Machine-learning estimates, not calculations

Formula & Theory & Remark & Work of separation [J/m²] \\
\hline
bcc Cr(111) deposited on MgCu2-type YPt2(111) & ML-r2SCAN+rVV10 & - & 3.71 \\
tetragonal CoPt(101) deposited on face-centered cubic Pt(100) & ML-r2SCAN+rVV10 & - & 4.03 \\
YB-terminated aluminium diboride-type YB2(11−21) with an Ag(001) overlayer & ML-r2SCAN+rVV10 & this method has passed no lab check, and failed one on pairs that react & 1.94 \\
rock salt-type VC(110) with a Li(110) overlayer & ML-r2SCAN+rVV10 & this method has passed no lab check, and failed one on pairs that react & 2.92 \\
tetragonal NbP(103) deposited on hexagonal WB2(0001) & ML-r2SCAN+rVV10 & - & 4.39 \\
P63mc ZnS(0001)B on R-3m Sb2Te2Se(0001) & ML-r2SCAN+rVV10 & - & 0.25 \\
Fm-3m Ni(100) on F-43m ZnTe(110) & ML-r2SCAN+rVV10 & this method failed a lab check: work of separation & 1.76 \\
hexagonal YSi2(10-10) deposited on orthorhombic perovskite YScO3(001) & ML-r2SCAN+rVV10 & this method failed a lab check: work of separation & 1.38 \\
rhombohedral MoB2(01-12) deposited on orthorhombic PtGe(001) & ML-r2SCAN+rVV10 & - & 2.64 \\
hexagonal close-packed Os(0001) deposited on cubic FeNi3(111) & ML-r2SCAN+rVV10 & - & 5.11 \\
orthorhombic perovskite BaTiO3(010) deposited on cubic SrCl2(110) & ML-r2SCAN+rVV10 & - & 0.86 \\
rhombohedral MoB2-type MoB2(01−12) with a Cd(0001) overlayer & ML-r2SCAN+rVV10 & this method has passed no lab check, and failed one on pairs that react & 2.13 \\
tetragonal CuMnAs(001) deposited on zinc-blende BN(111)B & ML-r2SCAN+rVV10 & this method failed a lab check: work of separation & 2.35 \\
rock salt-type HfN(001) with a Ti(0001) overlayer & ML-r2SCAN+rVV10 & this method has passed no lab check, and failed one on pairs that react & 3.64 \\
tetragonal Ba3In2O6(001) deposited on tetragonal MgH2(100) & ML-r2SCAN+rVV10 & - & 0.76 \\
W5Si3-type W5Si3(101) with a Ti(0001) overlayer & ML-r2SCAN+rVV10 & this method has passed no lab check, and failed one on pairs that react & 4.91 \\
Pnma Ru4Si3(010) on P-62m TaN(10-10) & ML-r2SCAN+rVV10 & - & 3.74 \\
cubic NbC(100) deposited on hexagonal Tm(0001) & ML-r2SCAN+rVV10 & - & 3.02 \\
trigonal Sb2Te(0001) deposited on cubic Ag2MoO4(111) & ML-r2SCAN+rVV10 & this method failed a lab check: work of separation & 0.66 \\
CuAu-type NbIr(110) deposited on cubic KMgF3(100) & ML-r2SCAN+rVV10 & this method failed a lab check: work of separation & 1.11 \\
body-centered cubic Na(110) deposited on cubic CsBr(110) & ML-r2SCAN+rVV10 & this method failed a lab check: work of separation & 0.2 \\
orthorhombic Ru5Si3(010) deposited on CuAu-type NbIr(100) & ML-r2SCAN+rVV10 & - & 4.84 \\
I-4 Zr3Te(100) on Fm-3m Rh2P(100) & ML-r2SCAN+rVV10 & - & 4.26 \\
hexagonal MoP(10-11) deposited on C11b TaNi2(112) & ML-r2SCAN+rVV10 & - & 4.42 \\